Zr<sub>3</sub>IrAg<sub>2</sub> in P-3m1 by ML-DFT (r2SCAN) → cohesive energy 5.32 eV/atom
Ir<sub>7</sub>As<sub>5</sub>Te<sub>2</sub>S<sub>9</sub> in P1 by ML-r2SCAN+rVV10 → cohesive energy 4.95 eV/atom
K<sub>2</sub>PdSb in R3m by ML-r2SCAN+rVV10 → cohesive energy 2.72 eV/atom
Ba2P2Se6 in P21/c by ML-DFT (r2SCAN) → cohesive energy 3.80 eV/atom
HfMo7Au4Si12 in P4/mmm by ML-DFT (r2SCAN) → cohesive energy 5.15 eV/atom
W<sub>2</sub>N<sub>2</sub>F in C2/m by ML-DFT (r2SCAN) → cohesive energy 6.26 eV/atom
CsInO<sub>2</sub> in R-3m by ML-DFT (r2SCAN) → cohesive energy 3.88 eV/atom
Nb<sub>3</sub>PoB in Cmcm by ML-DFT (r2SCAN) → cohesive energy 5.91 eV/atom
Ba<sub>3</sub>Ca<sub>2</sub>PuPaO<sub>11</sub> in C222<sub>1</sub> by ML-DFT (r2SCAN) → cohesive energy 6.08 eV/atom
SrGa<sub>2</sub>Cu<sub>3</sub>Pt<sub>6</sub>F<sub>9</sub> in R-3m by ML-DFT (r2SCAN) → cohesive energy 4.51 eV/atom
C<sub>4</sub>H<sub>6</sub>LiN<sub>3</sub>O<sub>6</sub> in P-1 by ML-r2SCAN+rVV10 → cohesive energy 4.66 eV/atom
Ac<sub>3</sub>InGa<sub>5</sub>O<sub>14</sub> in P321 by ML-DFT (r2SCAN) → cohesive energy 5.49 eV/atom
InSnGeF11 in Pc by ML-DFT (r2SCAN) → cohesive energy 4.11 eV/atom
CuIrPdPtRh in Immm by ML-DFT (r2SCAN) → cohesive energy 5.28 eV/atom
ZnPb<sub>5</sub> in Cmmm by ML-r2SCAN+rVV10 → cohesive energy 2.66 eV/atom
Ti<sub>3</sub>CdRe<sub>3</sub>NiN<sub>16</sub> in Pmmn by ML-DFT (r2SCAN) → cohesive energy 5.37 eV/atom
C<sub>5</sub>H<sub>5</sub>ClCuN<sub>3</sub>O<sub>2</sub> in P2<sub>1</sub>/c by ML-r2SCAN+rVV10 → cohesive energy 4.69 eV/atom
Sr<sub>2</sub>Ag<sub>2</sub>Fe in C2/m by ML-DFT (r2SCAN) → cohesive energy 2.87 eV/atom
NiTaO<sub>3</sub> in R-3 by ML-DFT (r2SCAN) → cohesive energy 6.43 eV/atom
Pd<sub>8</sub>Al<sub>2</sub>Sb in Pca2<sub>1</sub> by ML-DFT (r2SCAN) → cohesive energy 4.49 eV/atom
LiSr<sub>6</sub>Fe<sub>6</sub>TaO<sub>18</sub> in R-3 by ML-DFT (r2SCAN) → cohesive energy 5.59 eV/atom
KLiCaZn<sub>2</sub>H<sub>8</sub> in Pmn2<sub>1</sub> by ML-DFT (r2SCAN) → cohesive energy 2.33 eV/atom
C<sub>12</sub>Ag<sub>8</sub>Cl<sub>2</sub>Ge<sub>4</sub>Ni in P2<sub>1</sub>/c by ML-r2SCAN+rVV10 → cohesive energy 5.19 eV/atom
Cs<sub>2</sub>Mo<sub>3</sub>O<sub>10</sub> in C2/c by ML-DFT (r2SCAN) → cohesive energy 5.31 eV/atom
LiBaIrH6 in F-43m by ML-DFT (r2SCAN) → cohesive energy 3.38 eV/atom
CsLiCl2F8 in C2/m by ML-r2SCAN+rVV10 → cohesive energy 2.49 eV/atom
Ca3Co2O7 in Cmc21 by ML-DFT (r2SCAN) → cohesive energy 5.09 eV/atom
Ti<sub>4</sub>AgIr<sub>3</sub> in I4/mmm by ML-DFT (r2SCAN) → cohesive energy 6.07 eV/atom
Sc<sub>4</sub>GaGeC<sub>2</sub> in P-6m2 by ML-DFT (r2SCAN) → cohesive energy 5.45 eV/atom
Sb<sub>2</sub>Ru<sub>2</sub>V in C2/c by ML-DFT (r2SCAN) → cohesive energy 4.70 eV/atom
VFeRhAg in F-43m by ML-DFT (r2SCAN) → cohesive energy 4.36 eV/atom
Nb2GaAl in P21/m by ML-DFT (r2SCAN) → cohesive energy 5.23 eV/atom